ML-r2SCAN predicts that Zn₂GeN₂ [C2/m, No. 12] has a shear modulus G of 44.2 GPa.

ML-r²SCAN+U+rVV10 gives Hg(HSO₄)₂ [P-1, No. 2] a shear modulus G of 11.9 GPa.

ML-r²SCAN+rVV10 predicts that CuK₂Sn₉Te₁₂ [P-3m1, No. 164] has a shear modulus G of 18.2 GPa.

ML-r2SCAN predicts that Ag₂Nd₃Te₂Se₃ [P1, No. 1] has a shear modulus G of 26.0 GPa.

ML-r2SCAN gives Pu₄MgZr₃In₂Tc₂ [Pbcm, No. 57] a shear modulus G of 39.5 GPa.

ML-r2SCAN gives SrCoAl₄ [Pmma, No. 51] a shear modulus G of 52 GPa.

ML-r²SCAN+rVV10 gives Tl₄RaTe₇ [Pmn2₁, No. 31] a shear modulus G of 7.8 GPa.

ML-r²SCAN+rVV10 gives AgZnInTe₃ [I-42d, No. 122] a shear modulus G of 16.7 GPa.

ML-r²SCAN+rVV10 gives Zr4Ga2N [I4/mmm] a shear modulus G of 54 GPa.

ML-r2SCAN gives ThPdAs₂ [P4/nmm, No. 129] a shear modulus G of 47.4 GPa.

ML-r2SCAN predicts that BaCa(SeO₄)₂ [R-3, No. 148] has a shear modulus G of 24.7 GPa.

ML-r2SCAN predicts that Ca₃In₂Sn [Cmmm, No. 65] has a shear modulus G of 22.1 GPa.